# Estimates from a network trained on simulations for materials that may not exist

[ML-r2SCAN+rVV10] ML HfSe₂ supported on Cu(110): unrelaxed work of separation = 1.00 J/m²
[an ML model of the study of a defect (r2SCAN, against HSE06's band edges)] Ga₇BN₈ in Cm, #8, point defect Cu_Ga (remark: further charges may be stable): defect's formation energy in mid-gap, under the growth that favours it = 3.09 eV
[ML-HSE06 hybrid DFT] BaCdSiTe₄ in P4/nbm, #125, point defect Co_Te (remark: further charges may be stable): transition level above valence band (0/-1) = 1.17 eV
[ML-r2SCAN with HSE06 band edges] SrLaGa₃O₇ in Cmm2, #35, point defect F_O, in the growth that favours it most (remark: further charges may be stable): formation energy with Fermi level in mid gap = 0.00 eV
[ML-r2SCAN+rVV10] non-crystalline PbO–SiO₂ (52 mol% PbO, 48 mol% SiO₂) (remark: a learned potential made the glass): density = 5.88 g/cm³
[ML-r2SCAN+rVV10] Zr3Sn4N6O26 in P312: estimated band gap = 3.05 eV
[ML-r2SCAN+rVV10 with HSE06 band edges] tetragonal MoO₂(100) on top of rock-salt MgO(100) (remark: this method failed a lab check): electron barrier = 5.19 eV
[ML-r2SCAN+rVV10] CsHTe in Pbca, #61, (010) slab: ionization energy = 4.23 eV
[ML-HSE06 hybrid DFT] WO(P2O7) in C2/m, Sm on W's site (remark: further charges may be stable; 4f levels left out): transition level above valence band (+1/0) = 0.72 eV
[ML-HSE06 + spin-orbit coupling] Hg₀.₁₂₅Zn₀.₈₇₅S₀.₁₈₇₅Se₀.₈₁₂₅/InAs interface, strained to AlAs₀.₃₁₂₅Sb₀.₆₈₇₅ (001) (remark: this method failed a lab check): electron barrier from the first layer into the second = -0.51 eV
[ML-r2SCAN+rVV10 with HSE06 band edges] film of cubic CaO(100) on orthorhombic CsO(011), coincidence cell 2: valence offset (film less substrate) = -2.50 eV
[ML-r2SCAN with HSE06 band edges] Si(111)–WIr₃ interface, with interfacial W (remark: this method failed a lab check): electron barrier = 0.69 eV